Machine-learning estimates, not calculations

formula & symmetry & case & functional & result \\
\hline
4H-SiC & - & La_Si substitutional defect adjacent to a single Bi atom replacing Si & ML-predicted HSE06 & binding energy associated with Bi_Si(+1) + La_Si(+1) → Bi_Si–La_Si(+2) -0.15 eV \\
monoclinic HfO2 & P21/c & Y_Hf substitution beside In replacing a Hf atom & ML-predicted HSE06 & binding energy when E_F lies at mid-gap -0.15 eV \\